Approximate values: calculated results with some random noise added.

For the energy at the top of the highest solute-atom jump of Ca migration by the vacancy mechanism in ZnTe (F-43m, zinc-blende, on Zn's site, paired with a vacancy of Zn, charge -2), approximate HSE06 yields 1.21 eV.
The approximate r²SCAN functional places the energy at the top of the highest solute-atom jump for diffusion of the Zn_Nb-V_Nb complex in bcc niobium at about 0.9 eV.
Based on approximate r²SCAN, the energy at the top of the highest solute-atom jump for F migration by the vacancy mechanism in GeO2 (P3121, α-quartz, on O's site, paired with a vacancy of O, charge +3) (remark: The guest and the vacancy have formal charges of one sign, so they may repel, and be kept together only by the definition; In r2SCAN a form with the empty site further from the guest, or the host further rearranged, lies up to 0.2 eV below the lowest compact form) is estimated at 2.01 eV.
Here the energy at the top of the highest solute-atom jump for diffusion of the N_O-V_O complex in α-quartz silica (singly negative) (remark: At the highest saddle the closed shell isn't the lowest electronic state) is given by approximate HSE06 as about 4.8 eV.
